ML estimates for real and hypothetical materials

| formula | space group | case | method | remark | result |
|---|---|---|---|---|---|
| two-layer Hf5P2Te4 | - | - | ML-r²SCAN+rVV10 | this method failed a lab check | work of separation W_sep 0.379 J/m2 |
| tin-arsenic glass (13 at.% Sn and 87 at.% As) | - | - | ML-r2SCAN meta-GGA | a learned potential made the glass | ε(0) 21.8 |
| AgSbS2 (0 0 1) surface | #62 | from the bulk band edges | ML-r²SCAN+rVV10 | - | VBM depth below vacuum 5.60 eV |
| Ni3Se2S | Cccm | (010) surface | ML-r2SCAN meta-GGA | - | surface formation energy 0.32 J/m2 |
| MgMnB4Se8 | #5 | - | ML-r²SCAN+rVV10 | - | compression modulus 60 GPa |
| Cs2LaBiS4 | #10 | - | ML-r²SCAN+rVV10 | - | compression modulus 41.5 GPa |
| CaPb3 on N-terminated diamond(001) | - | - | ML-r2SCAN meta-GGA | - | interface energy 2.83 J/m2 |
| Al27Mg13.1Si2.1O57.8 glass | - | - | ML-r2SCAN meta-GGA | a learned potential made the glass | predicted energy gap including band tails 3.87 eV |